Surrogate-model predictions

Crystal & Functional & Remark & Work of separation W_sep [J/m²] \\
\hline
cubic LaRu₂(111)/cubic Fe₃Si(100) & ML-predicted r²SCAN+rVV10 & - & 3.11 \\
Ca(001) on GeO2(110) (rutile structure) & ML-predicted r²SCAN+rVV10 & this method failed a lab check: a work of adhesion's change between two substrates & 2.59 \\
Fm-3m YH2(110) on Fd-3m YRh2(110) & ML-predicted r²SCAN+rVV10 & - & 2.81 \\
AgMg(110) on PbO(001) (litharge structure) & ML-predicted r²SCAN+rVV10 & this method failed a lab check: a work of adhesion's change between two substrates & 0.46 \\
P4/nmm InBi(001) on Pnma SrY2O4(001) & ML-predicted r²SCAN+rVV10 & this method failed a lab check: work of separation & 0.51 \\
cubic ErSb(100)/tetragonal ZrAl₃(001) & ML-predicted r²SCAN+rVV10 & - & 1.56 \\
cubic Co(111)/monoclinic Ga₂O₃(100) & ML-predicted r²SCAN+rVV10 & this method failed a lab check: work of separation & 1.02 \\
Pnma TiSi(001) on C2/m NbAs2(20-1) & ML-predicted r²SCAN+rVV10 & - & 2.07 \\
monoclinic Pt₆Si₅(001)/tetragonal AgAlSe₂(103) & ML-predicted r²SCAN+rVV10 & this method failed a lab check: work of separation & 1.38 \\
orthorhombic MoGe₂(101)/hexagonal Er(101̄0) & ML-predicted r²SCAN+rVV10 & - & 3.69 \\
Sb(0001)/C-ended antiperovskite-structured Ti₃AlC(111) & ML-predicted r²SCAN+rVV10 & this method has passed no lab check, and failed one on pairs that react & 1.29 \\
Sr(111)/S-ended 211 MAX-structured Ti₂SC(0001) & ML-predicted r²SCAN+rVV10 & this method has passed no lab check, and failed one on pairs that react & 2.36 \\
cubic PrMg₂(110)/orthorhombic LaLuO₃(001) & ML-predicted r²SCAN+rVV10 & this method failed a lab check: work of separation & 1.75 \\
P63/mmc Ru(10-10) on R-3m Ca2AsI(0001) & ML-predicted r²SCAN+rVV10 & this method failed a lab check: work of separation & 0.77 \\
Fm-3m Co2FeSi(110) on Fd-3m YPt2(110) & ML-predicted r²SCAN+rVV10 & - & 3.48 \\
trigonal Ta₂N(101̄0)/cubic LaTe(100) & ML-predicted r²SCAN+rVV10 & - & 1.92 \\
In(101)/trigonal boria-structured B₂O₃(011̄1) & ML-predicted r²SCAN+rVV10 & this method failed a lab check: a work of adhesion's change between two substrates & 0.24 \\
Fm-3m Rh(100) on Pm-3m CsPbF3(100) & ML-predicted r²SCAN+rVV10 & this method failed a lab check: work of separation & 0.92 \\
cubic TbHg(110)/trigonal ZrTe₂(0001) & ML-predicted r²SCAN+rVV10 & - & 1.31 \\
hexagonal WC(101̄0)/6H SiC(101̄0) & ML-predicted r²SCAN+rVV10 & this method failed a lab check: work of separation & 3.22 \\
Cu(111) on ZrO2(110) (polar orthorhombic hafnia structure) & ML-predicted r²SCAN+rVV10 & this method failed a lab check: a work of adhesion's change between two substrates & 1.29 \\
orthorhombic BaPd(111)/tetragonal Sr₂TiO₄(001) & ML-predicted r²SCAN+rVV10 & this method failed a lab check: work of separation & 0.76 \\
cubic Ag(100)/cubic CsBr(100) & ML-predicted r²SCAN+rVV10 & this method failed a lab check: work of separation & 0.38 \\
rhombohedral InSe(0001)/hexagonal K₃Sb(0001) & ML-predicted r²SCAN+rVV10 & - & 0.34 \\